Rough figures, taken from calculations and perturbed at random

[approximate HSE06] cubic BAs in F-43m, cubic, H_i–Be_B center: E(0/2−) - E_VBM = 1.81 eV